Machine-learning estimates, not calculations

Task: estimate the ML-estimated r2SCAN+rVV10 result for Fd-3m LaRu2(111) on P-3m1 Ta2C(0001).
Answer: interface separation energy 3.3 J m⁻²

Q: What does ML-estimated r2SCAN+rVV10 give for P6/mmm YB2(10-11) on P63/mmc Ti2GaN(0001)?
A: The interface separation energy is 3.7 J m⁻².

Task: estimate the ML-estimated r2SCAN+rVV10 result for cubic PbTiO3(110) with a tetragonal Cu2ZnSnSe4(100) overlayer.
Answer: interface separation energy 0.6 J m⁻²

Task: estimate the ML-estimated r2SCAN+rVV10 result for cubic CsBr(110) with a trirutile-type MgTa2O6(100) overlayer.
Answer: interface separation energy 0.3 J m⁻²

Task: estimate the ML-estimated r2SCAN+rVV10 result for Ni(001) on a B-terminated CuAl2-structured Mo2B(001) substrate (remark: this method has passed no lab check, and failed one on pairs that react).
Answer: work of interfacial separation per unit area 4.5 J m⁻²

Q: What does ML-estimated r2SCAN+rVV10 give for face-centered cubic Rh(111) with a rhombohedral B13C2(0001) overlayer?
A: The interface separation energy is 5.2 J m⁻².

Task: estimate the ML-estimated r2SCAN+rVV10 result for triclinic Nb2Se9(001) with a cubic RbAu(110) overlayer.
Answer: interface separation energy 0.7 J m⁻²

Task: estimate the ML-estimated r2SCAN+rVV10 result for cubic FeNi3(111) with a cubic LaCd(111) overlayer.
Answer: interface separation energy 3 J m⁻²